Machine-learning estimates, not calculations

Task: estimate the estimated r2SCAN+rVV10 result for AgMg(110) bonded to MoN(10−11) (remark: this method has passed no lab check, and failed one on pairs that react).
Answer: separation work 2.43 J/m²

Task: estimate the estimated r2SCAN+rVV10 result for Pbam Ca2SnO4(010) on P-3m1 Sm2O2S(0001).
Answer: ideal work of separation (W_sep) 1.8 J/m²